Estimated by a model fitted to DFT

estimated r2SCAN+rVV10 predicts that P4/mmm TiAl(001) on P63mc Ru7B3(10-10) has a work of separation of 5.81 J/m².
estimated r2SCAN+rVV10 gives a hexagonal TiB2(0001)/C15 ScNi2(111) stack a work of separation of 5.01 J/m².
estimated r2SCAN+rVV10 predicts that a tetragonal Ta2B(001)/fcc Al(111) stack has a work of separation of 3.67 J/m².
estimated r2SCAN+rVV10 predicts that an α-Ti2Se(100)/fcc Cu(110) stack has a work of separation of 2.92 J/m².
estimated r2SCAN+rVV10 gives a NaTl-type LiGa(110)/cubic CoO(100) stack (remark: this method failed a lab check: work of separation) a work of separation of 0.92 J/m².
estimated r2SCAN+rVV10 gives a trigonal NiTe2(0001)/α-V3S(110) stack a work of separation of 1.72 J/m².
estimated r2SCAN+rVV10 gives Li(110) on TaN(110) (rock salt structure) (remark: this method has passed no lab check, and failed one on pairs that react) a work of separation of 2.53 J/m².
estimated r2SCAN+rVV10 gives a rutile IrO2(100)/rhombohedral SrZrN2(10-14) stack (remark: this method failed a lab check: work of separation) a work of separation of 1.82 J/m².
estimated r2SCAN+rVV10 predicts that a cubic Ge(111)/orthorhombic Al2TiO5(010) stack has a work of separation of 1.16 J/m².
estimated r2SCAN+rVV10 predicts that Pm-3m Ti3AlC(110) on F-43m NbRuSb(100) (remark: this method failed a lab check: work of separation) has a work of separation of 3.43 J/m².
estimated r2SCAN+rVV10 predicts that a palmierite-type Ba3P2O8(0001)/hexagonal MoS2(0001) stack has a work of separation of 0.3 J/m².
estimated r2SCAN+rVV10 gives a rock-salt KF(100)/tetragonal WO3(001) stack a work of separation of 0.14 J/m².
estimated r2SCAN+rVV10 predicts that a cubic Ca(111)/fcc Ni(100) stack has a work of separation of 2.79 J/m².
estimated r2SCAN+rVV10 predicts that a hexagonal Ta2GaC(0001)/tetragonal TiSb2(101) stack has a work of separation of 3.5 J/m².
estimated r2SCAN+rVV10 gives a cubic Nb3Ge(110)/fcc Co(111) stack a work of separation of 3.92 J/m².
estimated r2SCAN+rVV10 gives a tetragonal Ta2Si(101)/tetragonal CuBSe2(101) stack (remark: this method failed a lab check: work of separation) a work of separation of 2.39 J/m².
estimated r2SCAN+rVV10 gives a MAX-phase V2GaC(0001)/WC-type ZrTe(10-10) stack a work of separation of 2.3 J/m².
estimated r2SCAN+rVV10 gives Pm-3m Na3OCl(100) on I-4 ZnIn2Te4(001) a work of separation of 1.15 J/m².
estimated r2SCAN+rVV10 gives a hexagonal Ru(10-11)/rock-salt LuN(100) stack (remark: this method failed a lab check: work of separation) a work of separation of 2.25 J/m².
estimated r2SCAN+rVV10 predicts that a cubic LaPt2(100)/cubic MgS(100) stack (remark: this method failed a lab check: work of separation) has a work of separation of 1.03 J/m².
estimated r2SCAN+rVV10 predicts that a rhombohedral Bi2Se3(0001)/rhombohedral RbDyS2(0001) stack has a work of separation of 0.28 J/m².
estimated r2SCAN+rVV10 predicts that a hexagonal Zr5Si3(10-10)/cubic ScAuSn(110) stack (remark: this method failed a lab check: work of separation) has a work of separation of 3.1 J/m².
estimated r2SCAN+rVV10 predicts that Pm-3n V3Sb(110) on Pm-3m LaPb3(110) has a work of separation of 3.07 J/m².
estimated r2SCAN+rVV10 predicts that a tetragonal Hf3Ge(100)/fcc Th(100) stack has a work of separation of 2.72 J/m².